ML-r2SCAN predicts that ZrHf2Al2 (P4/mbm) has a max. plasma freq. of 5.14 eV.
ML-r2SCAN gives Ni6TiY8Ge5 (P21/m) a max. plasma freq. of 2.48 eV.
ML-r2SCAN gives Pd3Ag4Zn2Sr8Ba16 (P1) a max. plasma freq. of 1.34 eV.
ML-r2SCAN predicts that BaAg (Pnma) has a max. plasma freq. of 2.93 eV.
ML-r2SCAN predicts that BiVZr6 (P1) has a max. plasma freq. of 1.70 eV.
ML-r2SCAN predicts that Ru2IrReCu2Al4 (P-6m2) has a max. plasma freq. of 4.66 eV.
ML-r2SCAN predicts that Y3As5 (Cmcm) has a max. plasma freq. of 4.52 eV.
ML-r2SCAN predicts that Y5Rh2Ge (I4/mcm) has a max. plasma freq. of 2.36 eV.
ML-r2SCAN predicts that Al5Sr6Ca (Immm) has a max. plasma freq. of 2.85 eV.
ML-r2SCAN predicts that Ce2Ru17H3 (R-3m) has a max. plasma freq. of 3.35 eV.
ML-r2SCAN gives Zr6C3O2N (C2/m) a max. plasma freq. of 5.70 eV.
ML-r²SCAN+rVV10 predicts that Sn4PdSe3 (Pm) has a max. plasma freq. of 4.14 eV.
ML-r2SCAN gives GaIn3Al4Ba2 (P-4m2) a max. plasma freq. of 4.46 eV.
ML-r2SCAN gives WNi32Nb3 (I4/mmm) a max. plasma freq. of 2.53 eV.
ML-r2SCAN predicts that Al4CuCoSc2 (Amm2) has a max. plasma freq. of 4.26 eV.
ML-r2SCAN gives PbSc2YS (P4/nmm) a max. plasma freq. of 3.13 eV.
ML-r²SCAN+rVV10 gives TaAg2Br4 (P-42m) a max. plasma freq. of 2.35 eV.
ML-r²SCAN+rVV10 predicts that Sn8Ti3Al (R-3) has a max. plasma freq. of 3.10 eV.
ML-r2SCAN gives Y13Si2Te3S9 (C2/m) a max. plasma freq. of 3.52 eV.
ML-r2SCAN gives CaBAlAs2 (I-4m2) a max. plasma freq. of 1.99 eV.
ML-r2SCAN gives Y12Mg3GaFe32 (P3m1) a max. plasma freq. of 2.14 eV.
ML-r2SCAN predicts that Ti6TaPd9 (Pmma) has a max. plasma freq. of 3.09 eV.
ML-r2SCAN gives InAlTa4Te2 (P-6m2) a max. plasma freq. of 3.01 eV.
ML-r2SCAN predicts that Ba2Ge2Sn3 (Cmcm) has a max. plasma freq. of 3.95 eV.